Estimates, from a fitted model

Columns: ML-estimated dielectric constant; ML-estimated formation enthalpy [eV/atom]; ML-estimated volume per atom [Å³]; ML-estimated bandgap [eV]
Ca5Ta3NbO15: 33.4, -3.30, 12.6, 4.15
RuI4: 6.8, -0.16, 35, 0.91
I4/m Ce0.0176TbBa2Pr0.0004SbO6.04: 19.8, -3.03, 15.1, 4.18
Ho3TaIn6TeO19: 20.5, -2.50, 12.6, 3.84
Ba1.12Sr0.8Nd0.04Ce0.04MgGe2O7: 9.7, -2.73, 15.0, 5.02
PbZr0.15Ti0.85O3: 118, -2.55, 13.1, 3.74
La2Ti2Fe3Ag6O13: 20.5, -1.90, 13.5, 1.58
Sn2AsBrO4: 15.3, -1.50, 17.9, 2.77